Estimated by a model fitted to DFT

compound  symmetry  case  functional  result
alpha-quartz GeO2  P3_121, trigonal  pair made of sulfur at the oxygen position and iodine at the oxygen position  estimated HSE06 hybrid DFT  binding energy E_b for I(O) (q = +1) + S(O) (q = 0) → (I(O)–S(O)) (q = +1) (positive = bound) 0.39 eV
low quartz (SiO2)  -  pair made of interstitial hydrogen and copper at the silicon position  ML-HSE06 hybrid DFT  binding energy E_b for Cu(Si) (q = -2) + H(i) (q = +1) → (Cu(Si)–H(i)) (q = -1) (positive = bound) 3.65 eV